Estimates, from a fitted model

For each compound: ML-estimated highest Raman-active frequency [meV]; ML-estimated Young's modulus [GPa]; ML-estimated total thermal conductivity [W/(m K)]; ML-estimated Debye temperature Θ_D [K]
InBi0.97La0.03Se3 24.7 40.3 0.54 172
Cd1.45In1.1Sn0.4455Zr0.0045O4 79.9 142 3.80 365
Ti0.8Cu0.2C0.97 95.7 323 20.4 760
Ge3 O9 Sn1 Sr1 114 113 2.59 416
C4 F1 Ho4 K5 O16 (I-4, no. 82) 184 81 1.40 375
ZnPtBr6 32.4 24.0 0.96 139
Au17 B10 H22 264 37.6 11.0 176
As1 Co4 O18 Pr3 Sr6 92.5 136 1.85 391
F2 O2 W1 136 72 2.99 271
Dy1 Mn1 S3 43.5 92 1.43 309
Sr2ScFeS5 49.7 73 1.50 298
Br9 Fe1 La2 28.3 26.9 0.83 155
Zr0.92Sc0.08Al3 42.2 191 41.1 564
Ag1 Cl1 Te2 24.8 25.7 0.53 139
Ni1 Ta2 Te6 28.5 48.5 2.45 160
Fe2S3 50.7 95 5.1 376